Estimated by a model fitted to DFT

Within ML-predicted r2SCAN+rVV10, calcium oxide (110) with a cobalt aluminide (110) overlayer (remark: this method failed a lab check: a work of adhesion's change between two substrates) is found to have a work of separation of 1.52 J/m^2.